Properties predicted by machine learning (not simulated directly):

Calculations on a (210) slab of magnesium ruthenium nitride Mg3RuN [#221] with ML-r2SCAN+rVV10 yield a surface energy of 1.53 J/m2.
With ML-r²SCAN, we obtain for a (0001) slab of iron tungsten oxide Fe2WO6 [#162] a surface energy of 0.81 J/m2.
With ML-r²SCAN, we obtain for the (021) surface of TiNiRuPt [Pmmm] a surface energy of 2.57 J/m2.
With ML-r²SCAN, we obtain for KHgScTeSe2(0001) surface [#160] a surface energy of 0.34 J/m2.
Calculations on a (11-1) slab of lithium barium indium oxide LiBaInO3 [#11] with ML-r²SCAN yield a surface energy of 0.72 J/m2.
Calculations on the (10-12) surface of KAl11O17 [P63/mmc] with ML-r2SCAN+rVV10 yield a surface energy of 2.12 J/m2.
Calculations on a (01-18) slab of magnesium barium zinc sulfide Mg3Ba3Zn2S8 [#160] with ML-r2SCAN+rVV10 yield a surface energy of 0.66 J/m2.
Calculations on a (105) slab of Ba-Li-Zn-Ga compound BaLi2Zn3Ga3 [#119] with ML-r²SCAN yield a surface energy of 0.82 J/m2.
With ML-r²SCAN, we obtain for a (100) slab of lithium aluminum tantalum nitride LiAl2TaN4 [#14] a surface energy of 1.52 J/m2.
With ML-r²SCAN, we obtain for a (210) slab of barium magnesium beryllium phosphide Ba16MgBe7P16 [#212] a surface energy of 0.67 J/m2.
Calculations on the (112) surface of SrAu2Al2 [I4/mmm] with ML-r²SCAN yield a surface energy of 0.92 J/m2.
With ML-r²SCAN, we obtain for a (010) slab of scandium tungsten nitride ScWN3 [#29] a surface energy of 1.16 J/m2.